Crystal	Space group	System	Functional	E$_{vac}$ − E$_{VBM}$ [eV]
C$_{14}$H$_{20}$CoCrN$_{4}$O$_{12}$($\bar{1}$11)	P$\bar{1}$	from the bulk band edges	ML-r2SCAN+rVV10	5.34
Y3Hf4Al5Cu2N14	P21/m	(10-3) surface, from the bulk band edges	ML-hybrid DFT (HSE06)	4.24